Sc₃In deposited on ZnO(0001̄) was studied in ML-r2SCAN with HSE06 band edges (remark: this method failed a lab check), where its electron injection barrier equals -0.16 eV.